1. AgTa0.75Nb0.25O3/La0.5Y0.5Al0.75Ga0.25O3 on LSAT(001): an ML model of a dielectric-dependent hybrid+SOC (remark: this method failed a lab check) conduction band lineup (second layer measured from the first layer) 3.18 eV